CaxPb1−xHfO3 (x = 0.5)/SrSnO3 heterojunction on SrTiO3(001) / an ML model of a dielectric-dependent hybrid with spin–orbit coupling (remark: this method failed a lab check) / conduction band offset of SrSnO3 with respect to Ca0.5Pb0.5HfO3: -1.5 eV
germanium (#194), substitutional Sb impurity (Sb(Ge)) / ML-HSE06 (remark: further charges may be stable) / charge-state transition level (0/+1) referenced to the VBM: 0.5 eV